{"formula": "La2Zr3Sc3", "sg": "Cmmm", "xc": "ML-DFT (r2SCAN)", "plasma frequency [eV]": 2.9}
{"formula": "In0.7H0.3 glass (mass density 2.260 g cm⁻³)", "xc": "ML-r²SCAN+rVV10", "remark": "a learned potential made the glass", "Young's modulus [GPa]": 60}